ML-r2SCAN gives La16C [P3m1] a universal anisotropy index A^U of 0.5.